According to ML-r²SCAN, Ra3Fe7Co2(0001) surface (No. 166) has a vacuum work function of 2.1 eV.